ML estimates for possibly hypothetical materials (not calculations)

When AlSb0.4375As0.5625/In0.6875Al0.3125As0.5625Sb0.4375, strained to InP (001) is calculated with ML-HSE06 + SOC (remark: this method failed a lab check), the CBM of In0.6875Al0.3125As0.5625Sb0.4375 relative to AlAs0.5625Sb0.4375 is -0.35 eV.